These calculated values have been blurred a little, so none is exact.

In the case of NiSi deposited on Si(110), with interfacial Sr (remark: this method failed its lab check), the p-type Schottky barrier from approximate r2SCAN with HSE06 band edges is about 0.3 eV.
Entry for crystalline IrW deposited on a-Al2O3 (remark: a learned potential made the glass; doubtful): approximate r2SCAN with HSE06 band edges p-type Schottky barrier = 3.4 eV.
The p-type Schottky barrier for IrGa on AlGaN2(0001) (remark: this method failed its lab check), according to approximate r2SCAN with HSE06 band edges, is 2.21 eV.
This section concerns a Nb4N5(001)/InSb(110) stack (remark: this method failed a lab check: a barrier's change between two metals on one substrate), whose p-type Schottky barrier in approximate r2SCAN+rVV10 with HSE06 band edges is 0.04 eV.
The p-type Schottky barrier that approximate r2SCAN+rVV10 with HSE06 band edges assigns to monolayer SnS on Ti(0001) (remark: the sheet didn't stay whole; this method failed a lab check: a barrier's change between two contacts, against spectra) is 1.1 eV.
With the approximate r2SCAN with HSE06 band edges functional, the p-type Schottky barrier for Zr3In on ZnTe(110) (remark: this method failed its lab check) works out to about 1.20 eV.
Note that the approximate r2SCAN+rVV10 with HSE06 band edges p-type Schottky barrier for Pm-3m YAg(110) on P21/c Ba2TiO4(010) (remark: this method failed a lab check: a barrier's change between two metals on one substrate) is about 4.22 eV.
